Note: every value here is a machine-learned estimate of the named method's result; none was calculated or measured. Some random noise has been added.

ML-r2SCAN | Nb3Pt on Si(001) with Ge on a host lattice site at the interface (remark: an idealized interface) | segregation energy (negative when the best interface site is more stable than a site inside the semiconductor) | -0.25 eV
Density functional theory with ML-HSE06 puts the defect-pair binding energy (all species neutral, positive for attraction) for Zn at an interstitial site in the first coordination shell of a vacant Si site in SiGe (F-43m) at 4.27 eV.
Note that the ML-HSE06 neutral-state binding energy for substitutional N on the C site and substitutional P on the Si site on neighbouring sites in 4H-SiC is 1.05 eV.
For a pair of adjacent defects in SiGe, ordered as zinc blende (the real alloy is random) comprising B at a site normally held by Ge and Na at an interstitial site, the ML-HSE06 neutral-pair binding energy (positive when the pair is more stable than its separate neutral parts) is 1.10 eV.
